Machine-learning estimates, not calculations

1. germanium, complex of an extra, interstitial Cl atom and a F interstitial: ML-estimated HSE06 binding energy (positive if they attract) (Cl_i(+1) + F_i(-1) → Cl_i–F_i(0)) 0.8 eV
2. cubic CaF2, complex of Zn occupying one Ca site and Ni occupying one Ca site at nearest-neighbour separation: estimated HSE06 neutral complex dissociation energy 0.35 eV
3. monoclinic ZrO2, In occupying one Zr site next to a single Ba atom replacing Zr: surrogate HSE06 binding energy (Fermi level at mid-gap) -0.1 eV
4. c-Si, first-neighbour pair formed by the Cr interstitial and the Na_i defect: ML-HSE06 stabilization energy of the pair in Cr_i(0) + Na_i(+1) → Cr_i–Na_i(+1) 0.3 eV
5. bixbyite In2O3, Al_In-P_In pair: ML-HSE06 binding energy (positive if they attract) (Fermi level at mid-gap) 0.35 eV
6. 4H-SiC, Bi_C-Sn_C complex: ML-predicted HSE06 binding energy of the complex formed via Bi_C(+1) + Sn_C(0) → Bi_C–Sn_C(+1) -0.13 eV
7. low quartz (SiO2), Ge at the Si position paired with a vanadium interstitial: ML-estimated HSE06 pairing energy for Ge_Si^{×} + vanadium_i^{×} -> (Ge_Si–vanadium_i)^{×} (isolated defects minus complex) 1.18 eV
8. β-Ga2O3 (C2/m), In_Ga-Mo_Ga pair: ML-HSE06 pair binding energy for a Fermi level at mid-gap -0.01 eV
9. monoclinic HfO2, lutetium on the hafnium site paired with interstitial chromium: surrogate HSE06 complex binding energy, Lu_Hf(-1) + Cr_i(+1) → Lu_Hf–Cr_i(0) 0.43 eV
10. diamond, nearest-neighbor pair of an extra, interstitial Be atom and La in place of one C atom: ML-predicted HSE06 binding energy (positive if they attract) (La_C(-1) + Be_i(0) → La_C–Be_i(-1)) 1.14 eV
11. wurtzite AlN, one Te atom in place of a host N atom directly beside B on the Al sublattice: ML-HSE06 stabilization energy of the pair in B_Al(+1) + Te_N(+2) → B_Al–Te_N(+3) 1.73 eV
12. corundum (Al2O3), complex of C substituting for O and a vacancy on the Al site: surrogate HSE06 defect-pair binding energy for C_O(0) + v_Al(-3) → C_O–v_Al(-3) 0.4 eV
13. C-type Y2O3, N_O-F_i pair: ML-estimated HSE06 stabilization energy of the pair in N_O(-1) + F_i(-1) → N_O–F_i(-2) -0.18 eV
14. In0.5Ga0.5As, with In and Ga in alternate (001) planes (the real alloy is mostly random), B on Ga's site next to Zn on Ga's site: ML-HSE06 binding energy with pair and constituents neutral 0 eV
15. bulk 2H-WS2, Sr substituting for W and one Re atom in place of a host W atom on neighbouring sites: ML-predicted HSE06 complex binding energy with E_F at the conduction band's bottom 0.59 eV
16. zircon, ZrSiO4, nearest-neighbour pair of O on the Si sublattice and one Si atom in place of a host O atom: surrogate HSE06 reaction energy gain for O_Si(0) + Si_O(+4) → O_Si–Si_O(+4) 5.43 eV